Surrogate-model predictions

wurtzite GaN, substitutional Si on the Ga site complexed with substitutional Ti on the Ga site | surrogate HSE06 | E_b (neutral pair from neutral constituents, positive means attraction): 0.08 eV
hexagonal La2O3, Cu interstitial complexed with a F interstitial | ML-HSE06 (remark: shallow levels aren't counted) | (2+/+) CTL below the CBM: 4.4 eV
alpha-quartz SiO2 [P3221], Si on O's site next to interstitial K | ML-HSE06 | E_b (E_F at the CBM, positive means attraction): 0.9 eV
4H-SiC [P6_3mc], substitutional Pt on the Si site complexed with a F interstitial | ML-predicted HSE06 | E_b ((Pt_{Si}–F_{i})^{3-} formed from Pt_{Si}^{2-} + F_{i}^{-}, positive means attraction): -0.27 eV